Surrogate-model predictions for real and hypothetical materials

Crystal; Theory; Remark; Interfacial work of separation [J/m²]
P63/mmc Nb4AlC3(0001) on P63mc AlN(10-10); ML-r2SCAN+rVV10; this method failed a lab check; 2.8
P42/nmc HfO2(001) on F-43m CuBr(100); ML-r2SCAN+rVV10; this method failed a lab check; 0.5